Surrogate-model predictions (not first-principles results).

Within ML-r2SCAN+rVV10, the IrS2 bilayer (space group No. 160) (remark: this method failed a lab check) is found to have an ideal work of separation of 0.558 J/m2.

Ce2AsBr2 (2L) was studied in ML-r2SCAN+rVV10 (remark: this method failed a lab check), where its ideal work of separation equals 0.217 J/m2.